Predictions of a model fitted to DFT for possibly hypothetical materials (not simulated directly):

We ran ML-r2SCAN on Zn2WTeO8 (P2) and found that its formation energy per atom is -1.7 eV per atom. We ran ML-r2SCAN on IrGe12Si16P3 (P1) and found that its effective mass (holes) is 0.4 mₑ. When Mg and In on each other's sites in Sr4MgIn3 (Im-3m) (charge: 0) is calculated with ML-r2SCAN, the formation energy of a close antisite pair is 0.1 eV. When amorphous Si75Sr9Cu8La8 oxide is calculated with an ML model of a learned potential, the mass density is 2.8 g cm⁻³.